Estimates from a network trained on simulations (not simulated directly)

ML-DFT (r2SCAN) run on H in Al at 550 K finished: ΔG_seg at grain boundaries = -0.20 eV
ML-DFT (r2SCAN) run on K dissolved in Au at 400 K finished: ΔG_seg at grain boundaries = -1.05 eV
ML-DFT (r2SCAN) run on Ta dissolved in Ru at 600 K finished: ΔG_seg at grain boundaries = -0.26 eV
ML-DFT (r2SCAN) run on Cr dissolved in Cu at 750 K finished: ΔG_seg at grain boundaries = -0.30 eV
ML-DFT (r2SCAN) run on Ti in Cu at 700 K finished: ΔG_seg at grain boundaries = -0.43 eV
ML-DFT (r2SCAN) run on Fe dissolved in Co (hcp) at 800 K finished: ΔG_seg at grain boundaries = -0.13 eV
ML-DFT (r2SCAN) run on In dissolved in Al at 450 K finished: ΔG_seg at grain boundaries = -0.52 eV
ML-DFT (r2SCAN) run on Au in Ti at 800 K finished: ΔG_seg at grain boundaries = -0.33 eV
ML-DFT (r2SCAN) run on Zr in Pt at 550 K finished: ΔG_seg at grain boundaries = -0.20 eV
ML-DFT (r2SCAN) run on Si dissolved in Co (hcp) at 600 K finished: ΔG_seg at grain boundaries = -0.26 eV
ML-DFT (r2SCAN) run on Pt in Co at 450 K finished: ΔG_seg at grain boundaries = -0.31 eV
ML-DFT (r2SCAN) run on Ir dissolved in Ru at 550 K finished: ΔG_seg at grain boundaries = -0.16 eV
ML-DFT (r2SCAN) run on Zn dissolved in Al at 500 K finished: ΔG_seg at grain boundaries = -0.16 eV
ML-DFT (r2SCAN) run on Re dissolved in Cu at 850 K finished: ΔG_seg at grain boundaries = -0.26 eV
ML-DFT (r2SCAN) run on Ga in Ir at 550 K finished: ΔG_seg at grain boundaries = -0.43 eV
ML-DFT (r2SCAN) run on P dissolved in Pt at 600 K finished: ΔG_seg at grain boundaries = -1.43 eV